Output of a DFT surrogate for known or invented materials (not calculations)

amorphous Cu62Al33Ca5 oxynitride with 31% N by ML-r2SCAN with HSE06's shift (remark: a learned potential made the glass; this method failed a lab check) -> predicted Tauc gap 3.14 eV